# Machine-learning estimates (not first-principles results)

formula	method	interface energy [J/m²]
Ti3Ir/CdZnTe2(110) metal-semiconductor junction	ML-DFT-r2SCAN	0.48
V3Ir/GaN(0001) metal-semiconductor junction	ML-DFT-r2SCAN	1.49